A fitted model's guesses for possibly hypothetical materials:

1. chalcopyrite AgAlTe₂ (110)/cubic Si (110) heterointerface, coincidence cell 3: ML-r²SCAN+rVV10 with HSE06 band edges hole barrier from AgAlTe₂ into Si -0.50 eV
2. cubic BeSe (110)/rhombohedral RbNdSe₂ (101̄4) heterointerface: ML-r²SCAN+rVV10 with HSE06 band edges (remark: 4f levels left out) hole barrier from BeSe into RbNdSe₂ -0.57 eV
3. Pbam Bi2Al4O9(001) on P63/mmc MoS2(0001), fit 2: ML-r²SCAN+rVV10 with HSE06 band edges hole barrier from Bi₂Al₄O₉ into MoS₂ -0.30 eV
4. R-3m SnSb2Te4(0001) on Fm-3m AgCl(110): ML-r²SCAN+rVV10 with HSE06 band edges hole barrier from SnSb₂Te₄ into AgCl 0.94 eV
5. rock-salt MgO (100)/trigonal SrSb₂O₆ (101̄1) heterointerface, coincidence cell 2: ML-r²SCAN+rVV10 with HSE06 band edges hole barrier from MgO into SrSb₂O₆ 1.22 eV
6. cubic NaBr (110)/tetragonal InGaAs₂ (100) [zincblende (110)] heterointerface: ML-r²SCAN+rVV10 with HSE06 band edges hole barrier from NaBr into InGaAs₂ -3.01 eV
7. F-43m ZnTe(110) on P-3m1 CaCd2P2(10-11): ML-r²SCAN+rVV10 with HSE06 band edges hole barrier from ZnTe into CaCd₂P₂ -0.35 eV
8. cubic CeO₂ (110)/cubic PbS (100) heterointerface: ML-r²SCAN+rVV10 with HSE06 band edges hole barrier from CeO₂ into PbS -2.75 eV
9. rhombohedral MgAl₂Se₄ (0001)/tetragonal Cu₂CdSiTe₄ (001) heterointerface: ML-r²SCAN+rVV10 with HSE06 band edges hole barrier from MgAl₂Se₄ into Cu₂CdSiTe₄ -1.04 eV
10. half-Heusler NbFeSb (110)/cubic ScNiSb (110) heterointerface: ML-r²SCAN+rVV10 with HSE06 band edges hole barrier from NbFeSb into ScNiSb -0.53 eV
11. monoclinic HfS₃ (001)/β-SiB₃ (010) heterointerface: ML-r²SCAN+rVV10 with HSE06 band edges hole barrier from HfS₃ into SiB₃ -0.07 eV
12. orthorhombic SrCaSi (100)/SnSe (100) (Pnma) heterointerface: ML-r²SCAN+rVV10 with HSE06 band edges hole barrier from SrCaSi into SnSe 0.51 eV
13. rhombohedral Al₂O₃ (0001)/orthorhombic LaAsTe (100) heterointerface, coincidence cell 3: ML-r²SCAN+rVV10 with HSE06 band edges hole barrier from Al₂O₃ into LaAsTe -4.75 eV
14. orthorhombic PtF₄ (100)/tetragonal Cs₂HgO₂ (001) heterointerface, coincidence cell 2: ML-r²SCAN+rVV10 with HSE06 band edges hole barrier from PtF₄ into Cs₂HgO₂ -1.36 eV
15. trigonal Te (101̄0)/rhombohedral Al₂O₃ (011̄2) heterointerface, coincidence cell 2: ML-r²SCAN+rVV10 with HSE06 band edges hole barrier from Te into Al₂O₃ 3.42 eV
16. Pnma CaZrO3(010) on Pnma Sb2S3(100): ML-r²SCAN+rVV10 with HSE06 band edges hole barrier from CaZrO₃ into Sb₂S₃ -1.88 eV
17. rhombohedral SrCN₂ (112̄0)/cubic NaF (100) heterointerface: ML-r²SCAN+rVV10 with HSE06 band edges hole barrier from SrCN₂ into NaF 4.12 eV
18. hexagonal ZnO (101̄0)/hexagonal ZnO (101̄0) heterointerface, coincidence cell 2: ML-r²SCAN+rVV10 with HSE06 band edges hole barrier from the film into the substrate -0.02 eV
19. cubic TbNiSb (110)/orthorhombic CaTiO₃ (001) heterointerface: ML-r²SCAN+rVV10 with HSE06 band edges (remark: 4f levels left out) hole barrier from TbNiSb into CaTiO₃ 3.70 eV
20. c-BN (110)/cubic K₂Pt (110) heterointerface: ML-r²SCAN+rVV10 with HSE06 band edges hole barrier from BN into K₂Pt -1.67 eV
21. R-3m RbSmO2(10-14) on C2/c BiO2(100): ML-r²SCAN+rVV10 with HSE06 band edges (remark: 4f levels left out) hole barrier from RbSmO₂ into BiO₂ 0.70 eV
22. rhombohedral KLaTe₂ (101̄1)/orthorhombic Sr₂Ta₂O₇ (010) heterointerface: ML-r²SCAN+rVV10 with HSE06 band edges hole barrier from KLaTe₂ into Sr₂Ta₂O₇ 2.95 eV
23. hexagonal MoTe₂ (0001)/cubic AlAs (110) heterointerface: ML-r²SCAN+rVV10 with HSE06 band edges hole barrier from MoTe₂ into AlAs 0.57 eV
24. orthorhombic FeSe₂ (101)/cubic BaTe (100) heterointerface: ML-r²SCAN+rVV10 with HSE06 band edges hole barrier from FeSe₂ into BaTe 0.03 eV